Within ML-r²SCAN, the (001) face of NaPd6 in Immm, no. 71 is found to have a surface energy of 1.28 J/m². Fd-3m Ca2Nb2O7(110) on P63/mmc MoS2(0001), fit 2 was studied in ML-r2SCAN+rVV10 with HSE06 band edges, where its valence offset (film less substrate) equals -0.24 eV. The (010) face of SrZrHf2As4 in Amm2, no. 38 was studied in ML-GGA-PBEsol, where its work function equals 3.62 eV. Within ML-r²SCAN, the (150) surface of MnCoSn in Cmcm is found to have a work function of 4.26 eV.